{"compound": "amorphous Si62Ti38 oxynitride with 68% N", "method": "ML-r2SCAN", "remark": "a learned potential made the glass", "static dielectric constant": 14.1}
{"compound": "amorphous In8S81Te11", "method": "ML-r2SCAN", "remark": "a learned potential made the glass", "static dielectric constant": 9.6}
{"compound": "a-Ge47Si7As7Te39", "method": "ML-r2SCAN", "remark": "a learned potential made the glass", "static dielectric constant": 24.8}
{"compound": "a-(SiO2)0.6(MgO)0.23(CaO)0.17", "method": "ML-r2SCAN", "remark": "a learned potential made the glass", "static dielectric constant": 6.78}